Machine-learning estimates, not calculations

film of Mo₂GaC(101̄0) [P6₃/mmc] on SiC(110) [F4̄3m]
functional: ML-predicted r2SCAN+rVV10
remark: this method failed a lab check: work of separation
W_sep: 2.23 J/m^2

film of V₃Si(111) [Pm3̄n] on Ta₃AlC₂(0001) [P6₃/mmc]
functional: ML-predicted r2SCAN+rVV10
W_sep: 4.47 J/m^2

P6/mmm ScB2(11-20) on Fd-3m Si(100)
functional: ML-predicted r2SCAN+rVV10
remark: this method failed a lab check: work of separation
W_sep: 2.91 J/m^2

Al(001) on YOF(0001) (rhombohedral oxyfluoride structure)
functional: ML-predicted r2SCAN+rVV10
remark: this method failed a lab check: a work of adhesion's change between two substrates
W_sep: 0.28 J/m^2